Surrogate-model predictions for possibly hypothetical materials (not calculations):

Calculations on K4RaU3O12 (#166) with ML-HSE yield an estimated E_gap of 3.8 eV. With ML-HSE, we obtain for Cr4Ga3BSb9Te3 (#4) an estimated E_gap of 0.1 eV.